Crystal & Space group & Method & Result \\
\hline
Mg4Al12Sn4Sb5N15 & P-1 & ML-HSE & predicted band-gap energy 0.75 eV \\
(106) Zr$_{3}$Ag$_{5}$ surface & P4/mmm, no. 123 & ML-r²SCAN & workfunction 4.00 eV \\